Surrogate-model predictions

According to ML-r²SCAN+rVV10, Fm-3m SnF3(111) on R-3m B6P(0001) has an ideal work of separation of 2.4 J/m^2.
At the ML-r²SCAN+rVV10 level, TiSi2 (111) [Fddd] deposited on cubic HfN (100) shows an ideal work of separation of 2 J/m^2.
According to ML-r²SCAN+rVV10, cubic C (100) deposited on monoclinic MgV2O6 (10-1) has an ideal work of separation of 1 J/m^2.
According to ML-r²SCAN+rVV10, trigonal Ta2N (0001) deposited on rhombohedral In6WO12 (0001) (remark: this method failed a lab check: work of separation) has an ideal work of separation of 3.5 J/m^2.
At the ML-r²SCAN+rVV10 level, Fd-3m LuIr2(110) on Fddd Sc2S3(001) (remark: this method failed a lab check: work of separation) shows an ideal work of separation of 2 J/m^2.
According to ML-r²SCAN+rVV10, cubic Y2C3 (110) deposited on tetragonal Pr2O2Te (103) (remark: this method failed a lab check: work of separation) has an ideal work of separation of 1.4 J/m^2.
At the ML-r²SCAN+rVV10 level, cubic Mo3Al2C (110) deposited on cubic LaH2 (110) shows an ideal work of separation of 2.1 J/m^2.
According to ML-r²SCAN+rVV10, SiC (110) [F-43m] deposited on cubic HfO2 (110) has an ideal work of separation of 2.4 J/m^2.
At the ML-r²SCAN+rVV10 level, hexagonal Ho (0001) deposited on hexagonal YCu5 (10-10) shows an ideal work of separation of 3.2 J/m^2.
At the ML-r²SCAN+rVV10 level, Pm-3m BaNbO3(100) on P21/m HfTe3(001) shows an ideal work of separation of 1.3 J/m^2.
According to ML-r²SCAN+rVV10, tetragonal Mo2N (001) deposited on orthorhombic CaTi2O4 (001) has an ideal work of separation of 2.4 J/m^2.
At the ML-r²SCAN+rVV10 level, a Ta (110) coating on MoB (110) (remark: this method has passed no lab check, and failed one on pairs that react) shows an ideal work of separation of 4.7 J/m^2.
According to ML-r²SCAN+rVV10, cubic PdGa (100) deposited on monoclinic Ta2Te3 (20-1) has an ideal work of separation of 0.8 J/m^2.
According to ML-r²SCAN+rVV10, tetragonal IrO2 (100) deposited on orthorhombic LaRhO3 (100) (remark: this method failed a lab check: work of separation) has an ideal work of separation of 3.5 J/m^2.
According to ML-r²SCAN+rVV10, cubic NiSi2 (111) deposited on rhombohedral Ge4As2Te7 (0001) (remark: this method failed a lab check: work of separation) has an ideal work of separation of 0.5 J/m^2.
According to ML-r²SCAN+rVV10, tetragonal MnAl (001) deposited on rhombohedral InSe (0001) (remark: this method failed a lab check: work of separation) has an ideal work of separation of 1.3 J/m^2.